Machine-learning estimates

[ML-r2SCAN+U] ErScZnO4 (space group P1) (remark: 4f levels left out): predicted bandgap = 3.6 eV
[ML-r2SCAN+rVV10] V3Ba2RbO10 (space group P4/mmm, No. 123): predicted bandgap = 2.8 eV